# Machine-learning estimates for real and hypothetical materials

When the Al2O3/Mo3Y interface is calculated with ML-r2SCAN meta-GGA (remark: a learned potential made the glass; this method failed a lab check), the eWF is 3.48 eV.
We ran ML-r2SCAN meta-GGA on Co3Cd on amorphous Al2O3 with 2 O/nm² between them (remark: a learned potential made the glass; this method failed a lab check) and found that its eWF is 4.47 eV.
We ran ML-r2SCAN meta-GGA on the Al2O3/PtV interface (remark: a learned potential made the glass; this method failed a lab check) and found that its eWF is 4.53 eV.
When the ZrO2/crystalline AuRu interface, interfacial oxygen 4.5 nm⁻² is calculated with ML-r2SCAN meta-GGA (remark: a learned potential made the glass; this method failed a lab check), the eWF is 5.52 eV.